These calculated values have been blurred a little, so none is exact.

For Ga for Ge in the film (site 3, with 4 Ti, 2 Ge and 1 Si as neighbours) at a contact of amorphous Ti0.50(Si,Ge)0.50 on Si0.5Ge0.5, sample 4, we find the approximate HSE06 (Ansatz, unrelaxed) segregation energy ΔE_seg vs. bulk to be about -0.45 eV.
The table lists the approximate r²SCAN (VASP, relaxed) segregation energy ΔE_seg vs. bulk for As substituting for Si in atomic layer 1 of the interface between amorphous Mo0.33Si0.67 and Si (site 1, coordinated by 1 Mo and 4 Si, sample 1) as -0.54 eV.
At the approximate r²SCAN (Ansatz, on VASP's structure) level, the segregation energy ΔE_seg vs. bulk for selenium incorporated in the film on the Si site surrounded by 2 Ti and 4 Si atoms (site 1) in wide sample 4 of silicon contacted with amorphous Ti0.50Si0.50 is about -2.8 eV.
Turning to the Ga-for-Si substitution at plane 2, site 1 (4-fold coordinated by Si) in a-Ti0.33Si0.67-on-Si contact sample 2, the approximate r²SCAN (VASP, relaxed) segregation energy ΔE_seg vs. bulk amounts to about -0.21 eV.
